These calculated values have been blurred a little, so none is exact

Formula	Space group	Case	Theory	Remark	Result
bixbyite indium oxide	-	(H(i)–H(i)) defect complex	approximate HSE06 hybrid DFT	-	pairing energy (neutral defects, energy cost of separating the pair) 0.25 eV
quartz (silica)	P3221	(F(O)–Al(Si)) defect complex	approximate HSE06 hybrid DFT	the host may rearrange around F_O(0)	pairing energy (neutral defects, energy cost of separating the pair) 5.81 eV
HZO	Pc	(H(i)–Mg(Hf)) defect complex, chemically ordered alloy	approximate HSE06 hybrid DFT	-	pairing energy (E_F at the CBM, energy cost of separating the pair) -0.26 eV
2H-molybdenum disulfide	P63/mmc	(H(i)–Ti(Mo)) defect complex	approximate HSE06 hybrid DFT	-	pairing energy (E_F at midgap, energy cost of separating the pair) 1.19 eV
beta-silicon nitride	-	(V(Si)–C(Si)) defect complex	approximate HSE06 hybrid DFT	the host may rearrange around C_Si–v_Si(-2); C_Si–v_Si can rearrange into a lower defect; v_Si can rearrange into a lower defect	pairing energy ((C(Si)-V(Si))[-2] from C(Si)[0] + V(Si)[-2], energy cost of separating the pair) 1.49 eV
4H-SiC	P63mc	Si on C's site next to interstitial N	approximate HSE06 hybrid DFT	Si_C–N_i(0) is lower with its parts further apart; Si_C–N_i can rearrange into a lower defect; N_i can rearrange into a lower defect	pairing energy (neutral defects, energy cost of separating the pair) -0.07 eV
zinc-blende SiGe	F-43m	P on Ge's site next to Sb on Si's site, an ordered alloy	approximate HSE06 hybrid DFT	-	pairing energy (neutral defects, energy cost of separating the pair) 0.47 eV
wurtzite gallium nitride	-	(Mn(Ga)–Al(Ga)) defect complex	approximate HSE06 hybrid DFT	-	pairing energy (neutral defects, energy cost of separating the pair) -0.2 eV
cassiterite (tin dioxide)	-	(H(i)–V(O)) defect complex	approximate HSE06 hybrid DFT	the atom fills the vacancy	pairing energy (neutral defects, energy cost of separating the pair) 1.07 eV
corundum (alumina)	-	(Si(Al)–Hf(Al)) defect complex	approximate HSE06 hybrid DFT	-	pairing energy (neutral defects, energy cost of separating the pair) 3.25 eV
rhombohedral perovskite lanthanum aluminate	-	(F(O)–Ca(La)) defect complex	approximate HSE06 hybrid DFT	-	pairing energy (neutral defects, energy cost of separating the pair) 5.12 eV
wurtzite AlN	P63mc	interstitial H next to interstitial H	approximate HSE06 hybrid DFT	-	pairing energy (E_F at the VBM, energy cost of separating the pair) -0.38 eV
zinc blende cadmium telluride	-	(V(Te)–As(Te)) defect complex	approximate HSE06 hybrid DFT	-	pairing energy ((As(Te)-V(Te))[+1] from As(Te)[-1] + V(Te)[+2], energy cost of separating the pair) 0.43 eV
InGaZnO4	P2/m	Si on Ga's site next to a vacancy of In, an ordered alloy	approximate HSE06 hybrid DFT	Si_Ga–v_In(+2) can rearrange into a lower defect; the host may rearrange around Si_Ga–v_In(+2); a lower state of Si_Ga–v_In(+2) may be missing; Si_Ga–v_In can rearrange into a lower defect; the host may rearrange around v_In(0)	pairing energy ((Si(Ga)-V(In))[+2] from Si(Ga)[+1] + V(In)[0] + h⁺, energy cost of separating the pair) 0.68 eV
cubic yttrium oxide	Ia-3	(Ge(Y)–Al(Y)) defect complex	approximate HSE06 hybrid DFT	-	pairing energy ((Al(Y)-Ge(Y))[-1] from Al(Y)[0] + Ge(Y)[-1], energy cost of separating the pair) 0.75 eV
monoclinic HfO2	P21/c	Ti on Hf's site next to a vacancy of O	approximate HSE06 hybrid DFT	-	pairing energy ((Ti(Hf)-V(O))[-2] from Ti(Hf)[-2] + V(O)[0], energy cost of separating the pair) 0.03 eV